Cu on O's site in BiGaO4 in P2/c was studied in ML-HSE06 (remark: further charges may be stable), where its (0/1-) defect level above the top of the valence band equals 1.69 eV.